Ti4Zn5 intermetallic in I4/mmm, No. 139 by ML-r2SCAN => rigidity modulus 52 GPa
gallium aluminum oxide (GaAlO3) in C2/m, No. 12, substitutional Mn on the Ga site by ML-r²SCAN with HSE06 band edges (remark: further charges may be stable) => (−/0) CTL above the VBM 3.51 eV
BaY2MgO5 in Immm, (110) surface by ML-r2SCAN => valence band maximum below the vacuum level 4.72 eV
ZrC2N6H12F6 in C2/m, No. 12 by ML-r²SCAN+rVV10 (remark: without LO-TO splitting) => top zone-centre optical mode 3774 cm^-1